Machine-learning estimates, not calculations

crystal & system & method & remark & result \\
\hline
fluorite-type calcium fluoride & V_Ca-mediated Y_Ca diffusion, charge state -1 & ML-HSE06 & - & migration barrier 2.72 eV \\
wurtzite aluminum nitride & interstitial C complexed with a Mn-on-Al substitution & surrogate HSE06 & shallow levels aren't counted & ε(−1/−2) − Ev 4.12 eV \\
2H-tungsten disulfide & interstitial vanadium complexed with a Se-on-S substitution & ML-HSE06 & shallow levels aren't counted & ε(0/−1) − Ev 1.5 eV \\
CuAu-type InGaAs₂ & interstitial H complexed with a Te-on-As substitution, ordered alloy structure & ML-HSE06 & shallow levels aren't counted & ε(+2/0) − Ev 0.54 eV \\